Surrogate-model predictions

When the first-neighbour pair formed by P on the Si sublattice and one Ni atom in an interstitial position in c-Si is calculated with ML-predicted HSE06, the binding energy in the neutral charge state is -0.07 eV.
When the La_Zr-Li_Zr complex in monoclinic ZrO2 is calculated with ML-predicted HSE06, the E_B (neutral) is 1.47 eV.
When Cu at an interstitial site and the Zr_Al substitutional defect side by side in α-Al2O3 is calculated with ML-estimated HSE06 (remark: shallow levels aren't counted), the CBM-referenced depth of ε(0/-1) is 0.87 eV.
We ran estimated HSE06 on Lu on Ti's site next to interstitial F in rutile TiO2 (P42/mnm) (remark: shallow levels aren't counted) and found that its energy of the -1/-2 transition above the valence band top is 0.78 eV.